Rough figures, taken from calculations and perturbed at random.

For an Al atom occupying a Mg lattice site next to a Mg monovacancy in rocksalt magnesia, the binding energy (positive if they attract) (Al_Mg(+1) + v_Mg(-2) → Al_Mg–v_Mg(-1)) at the approximate PBE0 level of theory is about 1.14 eV.
Based on approximate HSE06, the binding energy (positive if they attract) (v_O(+1) + H_i(-1) → v_O–H_i(0)) for an O monovacancy next to interstitial H in baddeleyite (zirconium dioxide) (remark: the atom fills the vacancy) is estimated at 2.0 eV.
For a Ge atom occupying an Al lattice site next to a Ti atom occupying an Al lattice site in wurtzite aluminum nitride (P6_3mc), the approximate PBE0 binding energy (positive if they attract) (Ge_Al(-1) + Ti_Al(0) → Ge_Al–Ti_Al(-1)) is about 1.0 eV.
What does approximate PBE0 give for the binding energy (positive if they attract) (Ca_Ga(-1) + Sn_Ga(+1) → Ca_Ga–Sn_Ga(0)) of a Ca atom occupying a Ga lattice site next to a Sn atom occupying a Ga lattice site in β-gallium(III) oxide? 0.38 eV.
Approximate r2SCAN | a F atom occupying a S lattice site next to a P atom occupying a S lattice site in 2H-molybdenum disulphide (P6_3/mmc) | binding energy (positive if they attract) (F_S(+1) + P_S(-1) → F_S–P_S(0)) | about 0.59 eV
With the approximate r2SCAN functional, the binding energy (positive if they attract) (B_C(-1) + v_C(0) → B_C–v_C(-1)) for the B–vacancy pair in carbon (Fd-3m) works out to about 1.56 eV.
The approximate HSE06 number for the binding energy (positive if they attract) (C_O(+3) + Cu_i(+1) → C_O–Cu_i(+4)) of a C atom occupying an O lattice site next to interstitial Cu in m-hafnia (remark: the host may rearrange around C_O–Cu_i(+4); a level of C_O–Cu_i may be missing) is about 0.1 eV.
The binding energy (positive if they attract) (O_N(+1) + N_i(0) → O_N–N_i(+1)) obtained with approximate r2SCAN for an O atom occupying a N lattice site next to a N self-interstitial in alpha-gallium(III) nitride (remark: the host may rearrange around O_N–N_i(+1)) is 0.4 eV.
With exchange and correlation described by approximate HSE06, the binding energy (positive if they attract) (Fermi level at mid-gap) for Si on Ga's site next to Si on In's site in CuAu-I ordered InGaAs2 (P-4m2, an ordered alloy) (remark: Si_Ga–Si_In(+2) can rearrange into a lower defect) is about -0.8 eV.
Question: For the B–vacancy pair in cubic diamond (carbon) (remark: B_C–v_C(-3) may not be converged), what is the binding energy (positive if they attract) (B_C(-1) + v_C(-2) → B_C–v_C(-3)) in approximate HSE06? Answer: about -1.29 eV.
Checked the approximate HSE06 binding energy (positive if they attract) (Fermi level at mid-gap) for a Sr atom occupying a Hf lattice site next to a W atom occupying a Hf lattice site in ordered Hf0.5Zr0.5O2 (Pc, ordered mixed crystal) and got 1.4 eV.
Evaluating the binding energy (positive if they attract) (F_C(+2) + F_i(-1) → F_C–F_i(+1)) for a F atom occupying a C lattice site next to interstitial F in 4H-silicon carbide with approximate HSE06 gives 3.8 eV.
Approximate HSE06 binding energy (positive if they attract) (Mg_Hf(0) + H_i(+1) → Mg_Hf–H_i(+1)) for Mg on Hf's site next to interstitial H in monoclinic HfO2 (P21/c) (remark: the host may rearrange around Mg_Hf–H_i(+1)): about 0.3 eV.
With the approximate HSE06 functional, the binding energy (positive if they attract) (C_N(0) + Mg_B(-1) → C_N–Mg_B(-1)) for a C atom occupying a N lattice site next to a Mg atom occupying a B lattice site in zincblende boron nitride works out to about 0.9 eV.
In approximate PBE0, the binding energy (positive if they attract) (F_O(-1) + F_O(0) → F_O–F_O(-1)) associated with a F atom occupying an O lattice site next to a F atom occupying an O lattice site in cubic scandia (Ia-3) is 0.4 eV.
The binding energy (positive if they attract) (Sn_Hf(0) + N_i(+2) → Sn_Hf–N_i(+2)) for Sn on Hf's site next to interstitial N in monoclinic HfO2 (P21/c) (remark: N_i can rearrange into a lower defect), according to approximate r2SCAN, is about 0.21 eV.
For the binding energy (positive if they attract) (Hf_Si(0) + O_N(+1) → Hf_Si–O_N(+1)) for a Hf atom occupying a Si lattice site next to an O atom occupying a N lattice site in β-silicon nitride, the approximate HSE06 value is about 1.18 eV.
The short answer is that the approximate r2SCAN binding energy (positive if they attract) (Al_Hf(-1) + La_Hf(-1) → Al_Hf–La_Hf(-2)) for an Al atom occupying a Hf lattice site next to a La atom occupying a Hf lattice site in ordered Hf0.5Zr0.5O2 (Pc, ordered mixed crystal) is 0.0 eV.
